Estimated by a model fitted to DFT

At the ML-predicted r2SCAN+rVV10 level, the hexagonal NbN(10-10)/trirutile MgSb2O6(100) interface (remark: this method failed a lab check: work of separation) shows a work of separation of 1.4 J/m2.
According to ML-predicted r2SCAN+rVV10, the tetragonal Ta2Ni(211)/L12 NbRh3(100) interface has a work of separation of 5.3 J/m2.